- GeMnNaO₄ (P4₃22, tetragonal): ML-HSE06, on the structure from r²SCAN electronic part of the relative permittivity (εel) 3.67
- Ag₇Bi₈Cl₄₀NaRb₈ (C2, monoclinic): ML-r2SCAN high-frequency dielectric constant ε∞ (r2SCAN) 3.49
- ORaSZn (Cmcm, orthorhombic): ML-r2SCAN high-frequency dielectric constant ε∞ (r2SCAN) 4.84
- Ca₃PbS₄ (P2₁/m, monoclinic): ML-r2SCAN electronic part of the relative permittivity (εel) 5.92